Machine-learning estimates, not calculations

ZnO, Sn replacing Zn neighboring Ti replacing Zn; surrogate HSE (remark: shallow levels aren't counted); trap level Et − Ev (2+/+): 2.42 eV
corundum (Al2O3), Si replacing O neighboring a H interstitial defect; surrogate HSE (remark: shallow levels aren't counted); trap level Et − Ev (−/3−): 7.36 eV
cubic CeO2, Ti replacing Ce neighboring a Mn interstitial defect; surrogate HSE (remark: shallow levels aren't counted); trap level Et − Ev (2+/+): 2.18 eV
monoclinic HfO2, Hf vacancy defect neighboring a vanadium interstitial defect; estimated HSE (remark: shallow levels aren't counted); trap level Et − Ev (−/2−): 3.59 eV
4H-SiC in P63mc, no. 186, Sc replacing Si neighboring Sn replacing C; estimated HSE (remark: shallow levels aren't counted); trap level Et − Ev (3+/2+): 0.11 eV
GaN, N vacancy defect neighboring a K interstitial defect; ML-HSE (remark: shallow levels aren't counted); trap level Et − Ev (+/0): 2.54 eV
tetragonal rutile SnO2, As replacing O neighboring Cu replacing Sn; ML-estimated HSE (remark: shallow levels aren't counted); trap level Et − Ev (−/2−): 2.54 eV
2H-MoS2 in P63/mmc, W on Mo's site next to interstitial Cr; ML-HSE (remark: shallow levels aren't counted); trap level Et − Ev (+/0): 1.3 eV
cubic BN in F-43m, no. 216, Lu replacing B neighboring a Na interstitial defect; surrogate HSE (remark: shallow levels aren't counted); trap level Et − Ev (+/0): 5.24 eV
zircon-type HfSiO4, Sc replacing Si neighboring a Co interstitial defect; ML-estimated HSE (remark: shallow levels aren't counted); trap level Et − Ev (0/−): 5.94 eV
β-Si3N4, C replacing Si neighboring a C interstitial defect; ML-estimated HSE (remark: shallow levels aren't counted); trap level Et − Ev (0/−): 3.59 eV
hexagonal La2O3 in P-3m1, In on La's site next to interstitial N; surrogate HSE (remark: shallow levels aren't counted); trap level Et − Ev (+/−): 2.62 eV
cubic C in Fd-3m, no. 227, substitutional B neighboring substitutional F; ML-estimated HSE (remark: shallow levels aren't counted); trap level Et − Ev (2+/+): 0.72 eV
Si, substitutional O neighboring a Cl interstitial defect; ML-estimated HSE (remark: shallow levels aren't counted); trap level Et − Ev (+/0): 0.66 eV
α-quartz GeO2 in P3121, Cl on O's site next to F on O's site; ML-predicted HSE (remark: shallow levels aren't counted); trap level Et − Ev (2+/0): 3.33 eV
α-quartz SiO2 in P3221, Na on Si's site next to S on O's site; estimated HSE (remark: shallow levels aren't counted); trap level Et − Ev (−/3−): 5.16 eV